Surrogate-model predictions

rhombohedral perovskite LaAlO3, Ba in place of one La atom next to substitutional F on the O sublattice by ML-predicted HSE06 -> binding energy (Fermi level at the valence band's top) 0.01 eV
bulk 2H-MoS2, Ba_Mo-N_S pair by surrogate HSE06 (remark: shallow levels aren't counted) -> location of ε(-1/-2) above the valence band edge 0.97 eV
4H-SiC [P63mc], single Pt atom replacing Si and Be on the Si sublattice on neighbouring sites by surrogate HSE06 -> binding energy associated with Be_Si(-2) + Pt_Si(0) → Be_Si–Pt_Si(-2) 0.33 eV
litharge-type SnO, complex of a Lu_Sn substitution and an oxygen vacancy by estimated HSE06 -> binding energy with the Fermi level at the conduction band's bottom 0 eV
bixbyite Sc2O3, interstitial C atom as a nearest neighbour of a single O vacancy by ML-predicted HSE06 -> reaction energy gain for v_O(+1) + C_i(-2) → v_O–C_i(-1) 2.44 eV
HfO2 [Pca21], interstitial O paired with a single Hf vacancy at nearest-neighbour distance by surrogate HSE06 (remark: shallow levels aren't counted) -> thermodynamic -2/-4 level above the valence band 2.31 eV
2H-WS2 [P63/mmc], nearest-neighbour pair of a single Ge atom replacing W and one Se atom in place of a host S atom by estimated HSE06 (remark: shallow levels aren't counted) -> location of ε(-1/-2) above the valence band edge 0.69 eV
MgO [Fm-3m], one N atom in an interstitial position immediately neighbouring a single Cu interstitial by ML-HSE06 -> defect-pair binding energy for Cu_i(+2) + N_i(+2) → Cu_i–N_i(+4) -1.06 eV
α-Al2O3 [R-3c], first-neighbour pair formed by the Cr_i defect and one Li atom in an interstitial position by ML-predicted HSE06 -> energy lowering upon pairing, Cr_i(0) + Li_i(-1) → Cr_i–Li_i(-1) 1.41 eV
rutile GeO2 [P42/mnm], Nb on Ge's site next to interstitial Co by ML-HSE06 (remark: shallow levels aren't counted) -> +4/+3 level, VBM-referenced 0.22 eV
wurtzite AlN, complex of a C_N substitution and a Mn_Al substitution by surrogate HSE06 (remark: shallow levels aren't counted) -> thermodynamic charge transition level (+5/+1) from the valence band 0.09 eV
alpha-quartz SiO2 [P3221], Se at a site normally held by O adjacent to Ge at a site normally held by Si by ML-HSE06 (remark: shallow levels aren't counted) -> position of the +1/0 level above the VBM 1.54 eV
h-BN, Zr in place of one B atom paired with a missing N atom by ML-HSE06 (remark: shallow levels aren't counted) -> transition level above valence band (0/-1) 4.4 eV
β-Ga2O3 [C2/m], 1NN complex of an empty Ga lattice site with the P-on-O substitution by estimated HSE06 -> binding energy evaluated at the host's own trapped hole's level 6.76 eV
hexagonal GaN, Br substituting for N and a single Cu interstitial on neighbouring sites by surrogate HSE06 -> binding energy (Fermi level at the conduction band's bottom) 0.93 eV
wurtzite ZnO, Cu_Zn-Ta_Zn complex by ML-HSE06 -> pair binding energy at total charge +1 0.61 eV
AlAs, Pd(i)(0), zinc-blende by ML-predicted HSE06 -> hopping barrier for long-range diffusion 0.42 eV
zircon, ZrSiO4, N at an interstitial site paired with the Sr-on-Si substitution at nearest-neighbour distance by surrogate HSE06 (remark: shallow levels aren't counted) -> energy of the -1/-2 transition below the conduction band bottom 2.63 eV
rutile TiO2, Al_Ti-Na_Ti complex by ML-estimated HSE06 -> Fermi-level-dependent binding energy at mid-gap -0.09 eV
diamond cubic Si [Fd-3m], In at a site normally held by Si directly beside the N_i defect by estimated HSE06 -> neutral binding energy 1.45 eV
monoclinic ZrO2, Ni_Zr-S_O pair by estimated HSE06 (remark: shallow levels aren't counted) -> ε(+6/+4) above the valence band maximum 0.37 eV
orthorhombic Si2N2O, C_i defect adjacent to K at an interstitial site by surrogate HSE06 (remark: shallow levels aren't counted) -> location of ε(+2/+1) above the valence band edge 1.31 eV
La2O3 [P-3m1], P interstitial [+1], hexagonal by ML-predicted r2SCAN -> diffusion barrier 1.22 eV
BeO [P63mc], -2 state of the W_Be–V_Be complex, wurtzite by ML-HSE06 -> hopping barrier for long-range diffusion 2.6 eV
ZnTe [F-43m], W_int in charge state +2, zinc-blende by estimated r2SCAN -> migration energy 1.12 eV
alpha-Ge, F-on-Ge substitution directly beside a single Ga atom replacing Ge by ML-estimated HSE06 (remark: shallow levels aren't counted) -> +1/0 thermodynamic level (from VBM) 0.39 eV
CdTe [F-43m], Sn migration by the vacancy mechanism, zinc-blende, on Cd's site, paired with a vacancy of Cd, charge 0 by ML-predicted HSE06 -> migration barrier 1.5 eV
Hf0.5Zr0.5O2 in hafnia's polar orthorhombic form, with Hf and Zr in alternate (001) planes, Re in place of one Zr atom next to Y at a Zr site by surrogate HSE06 -> binding energy of the pair in charge state +1 0.39 eV
crystalline InGaZnO4, with Ga and Zn ordered in rows, first-neighbour pair formed by Ti on the Zn sublattice and one La atom in place of a host Zn atom by surrogate HSE06 -> neutral binding energy -0.43 eV
zinc-blende GaP, Mg_Ga-V_P pair by ML-predicted HSE06 -> pair binding energy at total charge -1 0.8 eV
rutile SnO2 [P42/mnm], Ba on Sn's site next to a vacancy of Sn by ML-estimated HSE06 (remark: shallow levels aren't counted) -> transition level for 0/-1 relative to the VBM 1.68 eV
LiTaO3, interstitial In atom [+1], rhombohedral by estimated HSE06 -> energy barrier for diffusion (excluding formation) 1.21 eV